{"compound": "BaVOF5", "space_group": "Pbcm", "method": "ML-DFT-r2SCAN", "remark": "without LO-TO splitting", "highest Γ-point phonon frequency [cm^-1]": 1097}
{"compound": "monoclinic Na4SnTe4", "space_group": "No. 10", "method": "ML-DFT-r2SCAN", "high-frequency dielectric constant ε_∞": 5.54}
{"compound": "1L WSi2N4 contacted by As(01-12)", "method": "ML-r2SCAN+rVV10 with HSE06 band edges", "remark": "this method failed a lab check", "Schottky barrier Φ_n [eV]": 1.42}
{"compound": "PbHf0.25Ti0.75O3/CaTiO3 heterojunction, coherently strained to (001)-oriented SrTiO3", "method": "an ML model of a dielectric-dependent hybrid + SOC", "remark": "this method failed a lab check", "hole barrier from PbHf0.25Ti0.75O3 into CaTiO3 [eV]": 1.11}
{"compound": "monoclinic BaNi3As2", "space_group": "No. 12", "method": "ML-DFT-r2SCAN", "ΔH_f [eV/atom]": -0.60}
{"compound": "non-crystalline Al15.3Y12.9Ga6.7Ti4.3O60.9", "method": "ML-DFT-HSE06", "remark": "a learned potential made the glass", "predicted bandgap with tail states [eV]": 4.73}
{"compound": "Hg dissolved in Co (hcp) at 900 K", "method": "ML-DFT-r2SCAN", "GB segregation free energy [eV]": -0.62}
{"compound": "film of LaRu2(111) on β-Co(111)", "method": "ML-r2SCAN+rVV10", "remark": "this method failed a lab check", "ideal work of separation [J m-2]": 2.91}
{"compound": "amorphous Si60Al40 oxynitride with 50% N", "method": "ML-r2SCAN+rVV10", "remark": "a learned potential made the glass", "formation energy per atom [eV/atom]": -2.04}
{"compound": "crystalline Hf3TiN4–ZrO2 interface", "method": "ML-DFT-r2SCAN", "remark": "a learned potential made the glass; this method failed a lab check", "effective work function [eV]": 3.51}
{"compound": "tetragonal Rb2AgYF6", "space_group": "No. 107", "method": "ML-DFT-r2SCAN", "ΔH_f [eV/atom]": -3.17}
{"compound": "film of triclinic HfZrO4(101) [baddeleyite (-101)] on SiO2(001) [P43212]", "method": "ML-r2SCAN+rVV10", "remark": "this method failed a lab check", "ideal work of separation [J m-2]": 2.86}
{"compound": "RbAu3In4", "space_group": "P-1", "method": "ML-DFT-r2SCAN", "plasma frequency ω_p [eV]": 4.44}
{"compound": "monoclinic Mn3Tl2CdTe4As2I12", "space_group": "No. 4", "system": "(3 0 1)-oriented surface", "method": "ML-r2SCAN+rVV10", "VBM depth below vacuum [eV]": 5.66}
{"compound": "tetragonal In2BiS", "space_group": "No. 129", "method": "ML-DFT-r2SCAN", "ΔH_f [eV/atom]": -0.28}
{"compound": "non-crystalline germanium-silicon-selenium (44 at.% Ge, 10 at.% Si and 46 at.% Se)", "method": "an ML model of a learned potential", "density (d) [g cm⁻³]": 4.34}